Predictions of a model fitted to DFT for real and hypothetical materials

With ML-r2SCAN+U, we obtain for OsCuK<sub>2</sub>O<sub>6</sub> (space group I4/mmm, No. 139) a predicted bandgap energy of 0.61 eV.
With ML-r2SCAN+rVV10, we obtain for CeNp2TlNi2Se6 (space group No. 166) a predicted bandgap energy of 0.00 eV.
Calculations on SnPdAu3 (space group Cm) with ML-GGA-PBEsol yield a predicted bandgap energy of 0.00 eV.
Calculations on Ge<sub>2</sub>Cd<sub>2</sub>B<sub>3</sub> (space group P-3m1, No. 164) with ML-r2SCAN+rVV10 yield a predicted bandgap energy of 0.00 eV.
With ML-r2SCAN+rVV10, we obtain for Bi<sub>14</sub>Sn<sub>3</sub>Pr<sub>6</sub>S<sub>9</sub> (space group P-1, No. 2) (remark: 4f levels left out) a predicted bandgap energy of 0.00 eV.
Calculations on Y<sub>2</sub>GeS (space group Cmcm, No. 63) with ML-r²SCAN yield a predicted bandgap energy of 0.00 eV.
With ML-r²SCAN, we obtain for Zn<sub>2</sub>Zr<sub>2</sub>Y (space group Cmcm, No. 63) a predicted bandgap energy of 0.00 eV.
With ML-r²SCAN, we obtain for Sr3PbSe4 (space group I4/mmm) a predicted bandgap energy of 1.93 eV.
Calculations on Ir<sub>9</sub>Be<sub>2</sub>La (space group R-3m, No. 166) with ML-r²SCAN yield a predicted bandgap energy of 0.00 eV.
With ML-r²SCAN, we obtain for SnGa<sub>2</sub>Au<sub>5</sub>Zr (space group P4/mmm, No. 123) a predicted bandgap energy of 0.00 eV.
Calculations on LiMo2N3 (space group P63/mcm) with ML-r²SCAN yield a predicted bandgap energy of 0.07 eV.
Calculations on BaLaIr (space group P-3m1) with ML-r2SCAN+rVV10 yield a predicted bandgap energy of 0.00 eV.
With ML-r²SCAN, we obtain for Ta3Pt5Al (space group Cmmm) a predicted bandgap energy of 0.00 eV.
With ML-r²SCAN, we obtain for Zn<sub>4</sub>PS<sub>2</sub>Br (space group P1, No. 1) a predicted bandgap energy of 2.32 eV.
Calculations on GeTaS<sub>4</sub> (space group P2/m, No. 10) with ML-r2SCAN+rVV10 yield a predicted bandgap energy of 0.00 eV.
With ML-r2SCAN+rVV10, we obtain for Li<sub>3</sub>Ba<sub>4</sub>AsCl<sub>6</sub>O<sub>2</sub> (space group P2<sub>1</sub>/m, No. 11) a predicted bandgap energy of 1.41 eV.
Calculations on V<sub>3</sub>Sm<sub>6</sub>Sr<sub>4</sub>O<sub>18</sub> (space group Cmm2, No. 35) with ML-r²SCAN (remark: 4f levels left out) yield a predicted bandgap energy of 0.34 eV.
Calculations on SnCdTi<sub>6</sub> (space group P2/m, No. 10) with ML-r²SCAN yield a predicted bandgap energy of 0.00 eV.
Calculations on Ti<sub>25</sub>KGe<sub>3</sub>N<sub>16</sub>O<sub>9</sub> (space group I4/mmm, No. 139) with ML-r²SCAN yield a predicted bandgap energy of 0.00 eV.
Calculations on NGaO<sub>4</sub> (space group P2/c, No. 13) with ML-r²SCAN yield a predicted bandgap energy of 3.33 eV.
Calculations on Pt<sub>3</sub>Sc<sub>7</sub> (space group P312, No. 149) with ML-r²SCAN yield a predicted bandgap energy of 0.00 eV.
Calculations on NbAl2Zn2SiB8 (space group R-3m) with ML-GGA-PBEsol yield a predicted bandgap energy of 0.00 eV.
With ML-r2SCAN+rVV10, we obtain for KCdSiP2 (space group P-1) a predicted bandgap energy of 1.52 eV.
With ML-r²SCAN, we obtain for Sr2MnHfO6 (space group C2/m) a predicted bandgap energy of 2.37 eV.